Estimates for ideal, clean interfaces

compound	theory	remark	result
I41/amd Sn(110) on P4/mmm NbIr(110)	surrogate r²SCAN+rVV10	-	separation work 3.14 J m⁻²
Be(0001) on YB-ended YB2(11−21) (aluminium diboride structure)	surrogate r²SCAN+rVV10	this method has passed no lab check, and failed one on pairs that react	ideal work of separation (W<sub>sep</sub>) 2.93 J m⁻²
CaHI(001)/ZnSiAs<sub>2</sub>(100) stack	surrogate r²SCAN+rVV10	-	separation work 0.19 J m⁻²
NbTe<sub>4</sub>(100)/cubic ZrO<sub>2</sub>(111) stack	surrogate r²SCAN+rVV10	this method failed a lab check: work of separation	separation work 0.35 J m⁻²
CsICl<sub>2</sub>(01-12)/Ta<sub>2</sub>O<sub>5</sub>(100) stack	surrogate r²SCAN+rVV10	-	separation work 0.34 J m⁻²
Cd(0001)–fluorite-structured SrF<sub>2</sub>(110) interface	surrogate r²SCAN+rVV10	this method failed a lab check: a work of adhesion's change between two substrates	ideal work of separation (W<sub>sep</sub>) 0.34 J m⁻²
LaRh<sub>2</sub>(100)/TiSi(110) stack	surrogate r²SCAN+rVV10	-	separation work 3.42 J m⁻²
Lu<sub>2</sub>WO<sub>6</sub>(101)/MgSiN<sub>2</sub>(010) stack	surrogate r²SCAN+rVV10	-	separation work 2.07 J m⁻²
MgCu<sub>2</sub>(110)/CsBr(110) stack	surrogate r²SCAN+rVV10	this method failed a lab check: work of separation	separation work 0.51 J m⁻²
CoPt(100)/Ru(0001) stack	surrogate r²SCAN+rVV10	-	separation work 4.45 J m⁻²
Pt<sub>3</sub>Te<sub>4</sub>(0001)/TaN(10-10) (P-62m) stack	surrogate r²SCAN+rVV10	-	separation work 1.69 J m⁻²
SnTe(100)/CdP<sub>2</sub>(010) stack	surrogate r²SCAN+rVV10	-	separation work 0.55 J m⁻²
Si(100)/KLaO<sub>2</sub>(0001) stack	surrogate r²SCAN+rVV10	-	separation work 0.63 J m⁻²
ZrW<sub>2</sub>(111)/TbMg(110) stack	surrogate r²SCAN+rVV10	-	separation work 3.18 J m⁻²
P63/mmc Zr(0001) on P63/mmc MgMoN2(0001)	surrogate r²SCAN+rVV10	this method failed a lab check: work of separation	separation work 2.17 J m⁻²
Pm-3m LaZn(110) on Fm-3m Pb(110)	surrogate r²SCAN+rVV10	-	separation work 1.59 J m⁻²